{"formula": "La8Co7Te7PtSe", "sg": "Imm2", "xc": "ML-r²SCAN", "second-order elastic constant C12 [GPa]": 47}
{"formula": "Y3Cr2Te", "sg": "Immm", "xc": "ML-r2SCAN+rVV10", "second-order elastic constant C12 [GPa]": 35}
{"formula": "lithium rhodium arsenide (Li2Rh3As)", "sg": "P4/nmm", "xc": "ML-r²SCAN", "second-order elastic constant C12 [GPa]": 103}
{"formula": "C12H12GaI2N6", "sg": "P-1", "xc": "ML-r2SCAN+rVV10", "second-order elastic constant C12 [GPa]": 8}
{"formula": "calcium magnesium silicide (CaMg2Si9)", "sg": "R-3m", "xc": "ML-r²SCAN", "second-order elastic constant C12 [GPa]": 46}
{"formula": "BaSr6Mn2S8O2", "sg": "Cc", "xc": "ML-r2SCAN+U", "second-order elastic constant C12 [GPa]": 36}
{"formula": "BaFeGa2", "sg": "Cmcm", "xc": "ML-r²SCAN", "second-order elastic constant C12 [GPa]": 23}
{"formula": "Pu4Tl2Se3Br18", "sg": "Im-3m", "xc": "ML-r2SCAN+rVV10", "second-order elastic constant C12 [GPa]": 11}